Rough figures, taken from calculations and perturbed at random.

The approximate r2SCAN result for the metastable (2−/3−) thermodynamic transition level above the valence band edge of a strontium-on-zirconium substitution next to a lanthanum-on-zirconium substitution (SrZr–LaZr) in baddeleyite (zirconium oxide) is about 1.0 eV.
Based on approximate dielectric-dependent hybrid with spin–orbit coupling, the conduction-band edge of LaAl0.75Y0.25O3 above that of SrZr0.25Ti0.75O3 for the interface of SrZrxTi1−xO3 (x = 0.25) with LaAlxY1−xO3 (x = 0.75), (001) orientation, at the in-plane lattice constant of SrTiO3 (remark: this method failed a lab check: barrier for electrons) is estimated at 2.9 eV.
Approximate HSE06 | a lanthanum-on-zirconium substitution next to a carbon-on-oxygen substitution (LaZr–CO) in monoclinic ordered Hf0.5Zr0.5O2 (No. 7, ordered alloy phase) | (1+/0) thermodynamic transition level below the conduction band edge | about 2.15 eV
In the case of S in place of Ge or Si at the interface of Ge on Si(110) (1.59×10¹⁴ per cm²), the segregation energy relative to bulk silicon from approximate HSE06 is about -0.34 eV.
If you need the lowest obtained energy ΔE_min at 4.16 Å defect spacing and charge +1, measured from the closest-pair configuration for F on O's site next to Ga on Al's site in alpha-Al2O3 (R-3c), approximate r2SCAN gives 0.19 eV.
Note on the 2D heterostructure BN/PdSe2: conduction-band edge of BN above that of PdSe2 with approximate r2SCAN+rVV10 with HSE06 band edges is 3.3 eV.
Turning to a strontium-on-zirconium substitution next to a nitrogen-on-oxygen substitution (SrZr–NO) in baddeleyite (zirconium oxide), the approximate HSE06 metastable (2+/1+) thermodynamic transition level above the valence band edge amounts to 1.8 eV.
As for the interface of GaSb with Al0.5Ga0.5As0.5Sb0.5, (110) orientation, at the in-plane lattice constant of GaSb, the valence-band edge of GaSb above that of Al0.5Ga0.5As0.5Sb0.5 with approximate HSE06 with spin–orbit coupling comes out at 0.54 eV.
